Estimates for ideal, clean interfaces

We ran surrogate r²SCAN+rVV10 on Li (110) on a VB (101) substrate (remark: this method has passed no lab check, and failed one on pairs that react) and found that its W_sep is 2.34 J/m^2.
When P213 CoSi(110) on P21/c Sr2B2O5(001) is calculated with surrogate r²SCAN+rVV10 (remark: this method failed a lab check: work of separation), the W_sep is 0.82 J/m^2.
When Sr(111) on HfN(110) (rock salt structure) is calculated with surrogate r²SCAN+rVV10 (remark: this method has passed no lab check, and failed one on pairs that react), the W_sep is 2.15 J/m^2.
We ran surrogate r²SCAN+rVV10 on hexagonal Zr5Si3 (10-10) grown on tetragonal TiAl (101) and found that its W_sep is 3.45 J/m^2.
We ran surrogate r²SCAN+rVV10 on tetragonal Mo3B2 (100) grown on B2 HoMg (110) and found that its W_sep is 3.56 J/m^2.
We ran surrogate r²SCAN+rVV10 on cubic RbH (100) grown on tetragonal AcOCl (001) and found that its W_sep is 0.21 J/m^2.
When Sr (111) on a La2SiO5 (−101) substrate is calculated with surrogate r²SCAN+rVV10 (remark: this method failed a lab check: a work of adhesion's change between two substrates), the W_sep is 0.75 J/m^2.
When cubic ZrRu (110) grown on tetragonal PdS (101) is calculated with surrogate r²SCAN+rVV10 (remark: this method failed a lab check: work of separation), the W_sep is 3.11 J/m^2.
We ran surrogate r²SCAN+rVV10 on bcc Mo (100) grown on tetragonal NbP (101) and found that its W_sep is 4.78 J/m^2.
When cubic BaNbO3 (100) grown on tetragonal CoPt (101) is calculated with surrogate r²SCAN+rVV10, the W_sep is 2.35 J/m^2.
We ran surrogate r²SCAN+rVV10 on fcc Au (111) grown on anti-ThCr2Si2-type Gd2BiO2 (101) and found that its W_sep is 1.26 J/m^2.
When trigonal Ta2C (0001) grown on hexagonal HfB2 (10-11) is calculated with surrogate r²SCAN+rVV10, the W_sep is 4.83 J/m^2.
When rhombohedral LiPb (11-20) grown on cubic NaCl (100) is calculated with surrogate r²SCAN+rVV10 (remark: this method failed a lab check: work of separation), the W_sep is 0.3 J/m^2.
When β-SiB3 (110) grown on tetragonal Cs2HgO2 (110) is calculated with surrogate r²SCAN+rVV10, the W_sep is 1.72 J/m^2.
When rhombohedral HgIn (01-12) grown on orthorhombic MoP2 (010) is calculated with surrogate r²SCAN+rVV10, the W_sep is 1.35 J/m^2.
When Fm-3m Pt(100) on R32 Ni3S2(01-12) is calculated with surrogate r²SCAN+rVV10, the W_sep is 3.53 J/m^2.